About these data: all values are estimated by a machine-learned model of the named method and are neither calculated nor measured. Some random noise has been added.

For a W(In)-Au(In) pair in cubic In2O3, the pair binding energy for neutral defects (> 0 is attractive) expected from ML-estimated HSE is 0.4 eV.
ML-estimated r²SCAN segregation energy (final minus initial energy as the dopant leaves the semiconductor interior for the best interface site) for the Pt interstitial at the boundary between SiGe (001) and a film of Hf (hcp) (remark: an idealized interface): about -2.92 eV.
The predicted energy of segregation (dopant at the optimal interface site minus dopant in the semiconductor) for an extra H atom between lattice sites sitting between the Nb₅Si₃ (relaxed from COD 1528784) film and the Ge (111) surface (remark: an idealized interface), using ML-estimated r²SCAN, is -2.0 eV.
The value we adopt for the ML-estimated HSE association energy for neutral pair from neutral constituents (energy released on pairing) of a Pt substitutional on Sr next to a Se substitutional on O (PtSr–SeO) in tetragonal strontium titanate is 1.4 eV.
The segregation energy (energy change on moving the dopant from inside the semiconductor to its most stable interface site) obtained with ML-estimated r²SCAN for Ga at a site normally held by Si at the boundary between Si (110) and a film of Mg (hcp) (remark: an idealized interface) is -0.97 eV.
Entry for the Pt₃Sn (111)-on-Pd-terminated PdCoO₂ (0001) interface carrying 6.7e14 atoms/cm² of Cl (remark: this method has passed no lab check, and failed one on pairs that react): ML-estimated r²SCAN+rVV10 relaxed film-substrate work of separation = about 0.6 J m-2.
The ML-estimated HSE prediction for the neutral-pair binding energy (positive when the pair is more stable than its separate neutral parts) of the first-neighbour pair formed by a single W atom replacing Mo and substitutional Ru on the Mo site in MoS₂ monolayer is 1.0 eV.
The ML-estimated r²SCAN value of the best-site segregation energy (interface minus semiconductor interior) for Ag at an interstitial site at the interface of Ge (111) with an overlayer of Bi (remark: an idealized interface) is -1.89 eV.
